crystal & symmetry & system & functional & remark & result \\
\hline
Mn5Si3 in contact with 4H-SiC(000-1) & - & - & ML-r²SCAN & - & interface energy 3.40 J/m² \\
Cd2(TeO3)F2 & Pnma & - & ML-r²SCAN & - & hole mass 4.9 m_e \\
AlBeMgCuS4 & I-4 & - & ML-r²SCAN & - & estimated band gap 2.74 eV \\
non-crystalline In54Ti24P22 (at.%) & - & - & ML-r²SCAN & a learned potential made the glass & formation energy -0.19 eV/atom \\
TaSi2 in contact with c-BN(110) & - & - & ML-r2SCAN with HSE06 band edges & this method failed a lab check & electron barrier 2.86 eV \\
Co2InAlO6 & P63/mcm & (0001) surface & ML-r2SCAN+U & - & surface energy 1.72 J/m2 \\
MgTe–MgSe heterointerface grown on Cd0.375Mg0.625Te(001) & - & - & ML-HSE06 + SOC & this method failed a lab check & electron barrier from the first layer into the second -0.69 eV \\
BiLiTe2 & P3m1 & - & ML-r²SCAN & without LO-TO splitting & highest zone-center phonon frequency 281 cm-1 \\
Ga25Sn15Te60 glass (at.%) & - & - & ML-r2SCAN with HSE06's shift & a learned potential made the glass; this method failed a lab check & estimated Tauc gap 0.67 eV \\
Sr2ZnSbP & Cmc21 & at 300 K & ML-r2SCAN+rVV10 & - & isotopically pure lattice thermal conductivity 2.13 W/(m K) \\
Pt2B(10-11) slab & P63/mmc & - & ML-r²SCAN & - & work function 5.35 eV \\
Al & Fm-3m & dilute limit of Ti doping & ML-r²SCAN & - & heat of solution from its element -1.15 eV \\
W2Re2C3 & P63/mmc & (0001) surface & ML-r²SCAN & - & adsorption energy of H2O by r2SCAN -1.01 eV \\
a-SiO2/a-HfO2 interface with Ce–V oxide interlayer (cation ratio 75:25) & - & - & ML-r²SCAN & a learned potential made the glass; this method failed a lab check; the HfO2 is largely crystalline & threshold shift -0.469 V \\
Pd5Mn(1 1 1) slab & Cmmm & - & ML-r2SCAN+rVV10 & - & work function 4.70 eV \\
Ca3LaMg4 & P-31m & - & ML-r²SCAN & - & bulk modulus 27.5 GPa \\
bilayer TaCoSe5 & - & - & ML-r2SCAN+rVV10 & this method failed a lab check & work of separation 0.365 J/m² \\
Pt3Ag3Sc7Zr3 & Cmmm & - & ML-r²SCAN & - & plasma frequency 2.48 eV \\
Ga19Ge39As20Se22 glass (at.%) & - & - & ML-r2SCAN+rVV10 & a learned potential made the glass & density 5.06 g/cm³ \\
Al2Mg2Y2Ge3TeO17 & Ibca & - & ML-r²SCAN & - & mean electron effective mass 0.45 m_e \\
Sn2Co16Rb & Cmmm & - & ML-r²SCAN & - & bulk modulus 82 GPa \\
Co(0001)/single-layer SnS2 junction & - & - & ML-r2SCAN+rVV10 with HSE06 band edges & this method failed a lab check & electron barrier 0.40 eV \\
SrFe2Ge2 & I4/mmm & (001) surface & ML-r²SCAN & - & work function 1.69 eV \\
Ti4ScC4 & I4/m & - & ML-r²SCAN & - & formation energy -0.86 eV/atom \\
AlInCu2Te3S & P1 & - & ML-r²SCAN & - & mean lattice thermal conductivity with one isotope of each element at 300 K by the Boltzmann equation in r2SCAN 5.6 W/(m K) \\
InAu4Sr2Si3 & P-4m2 & - & ML-r²SCAN & without LO-TO splitting & highest zone-center phonon frequency 294 cm-1 \\
Ga6PtBa & P4/mmm & - & ML-r²SCAN & - & plasma frequency 5.11 eV \\
Sn4Fe3 & C2/m & neutral Fe-site vacancy, Fe-rich & ML-r²SCAN & - & formation energy 0.48 eV \\
GdK3Sb2O6(10-14) slab & P-3m1 & - & ML-r²SCAN & - & ionization energy 4.09 eV \\
Co2Zn3Si & Fd-3m & (110) surface & ML-r²SCAN & - & surface energy 1.68 J/m2 \\
Ti3C2Cl2/single-layer MoS2 junction & - & - & ML-r2SCAN+rVV10 & - & unrelaxed work of separation 0.29 J/m² \\
NaSbW3O12(1 0 1) slab & C2/c & - & ML-BEEF-vdW, on RPBE's structures & - & adsorption energy of OOH by BEEF-vdW 4.11 eV \\